Task: estimate the ML-r²SCAN result for glassy Al$_{0.58}$La$_{0.28}$Ta$_{0.1}$Si$_{0.04}$O$_{1.62}$ (remark: a learned potential made the glass).
Answer: ΔE$_f$ -3.31 eV/atom

Task: estimate the ML-r2SCAN+D3 result for glassy As$_{0.12}$Te$_{0.23}$Se$_{0.54}$S$_{0.11}$ (remark: a learned potential made the glass).
Answer: ΔE$_f$ 0.05 eV/atom

Task: estimate the ML-r²SCAN result for glassy Si$_{0.72}$Ta$_{0.28}$O$_{2.14}$ (remark: a learned potential made the glass).
Answer: ΔE$_f$ -2.92 eV/atom

Task: estimate the ML-r²SCAN result for glassy SiYScO$_x$N$_y$ (Si:Y:Sc = 55:36:9, O:N = 60:40) (remark: a learned potential made the glass).
Answer: ΔE$_f$ -2.53 eV/atom